Estimates, from a fitted model

# ML-estimated dielectric constant; ML-estimated energy of formation [eV per atom]; ML-estimated band gap [electron-volts]
K2Sb8O13 11 -1.6 3.09
BaTa2Sb2O9 180 -2.6 3.59
NaBiMoW3O14 33 -2.0 2.91
P21/c AuI3 8 -0.06 1.05
ILi3O4Te 7.5 -1.7 3.76
Ca0.82Ba0.18MnSe3 15 -1.2 1.11
Nd4Mn2Co2SeO14 16 -2.6 1.59
Gd2MnFeO6 22 -2.9 1.25
Eu2S3O12 7.7 -2.2 3.35
Sr5Ta1.12Nb2.88O15 39 -3.3 4.02
Ba4GdB3S10 11 -1.7 3.17
F-43m Be4WO7 13 -2.8 4.10
CsHf0.3W1.7O6 24 -2.4 3.45
MgPtSeS6 12 -0.49 1.56
Ba1.99Sr0.01DyNbCe0.018O6.04 41 -3.4 3.76
KIn0.8As1.2O4 8 -1.8 3.93
Na3Ni3GeCl13 5.3 -1.4 3.20
Na3GdGe3O9 9 -2.3 4.59
GdFeTe3 22 -0.8 0.15
Ba2Dy0.49Er0.51NbCe0.018O6.04 39 -3.4 3.79
YMoHO5 11 -2.5 3.56
MgZrAg2O4 (No. 225) 12 -2.2 3.25
Sr2NdNb3As2O16 17 -2.8 3.75
Ca3HfZr3O11 29 -3.7 5.26
Cs3Bi1.98Sb0.02Br9 12 -1.4 2.60
CaBrN 9 -1.4 3.42
InZn3S2BrO8 9 -1.6 4.25
Ti3SnO8 (No. 60) 43 -2.9 3.22
MgTaS2N 28 -1.3 1.64
Ca3NdTa3O12 27 -3.4 4.57
CrHg3Te2O4 17 -1.0 1.50
GaOF 9 -2.6 6.11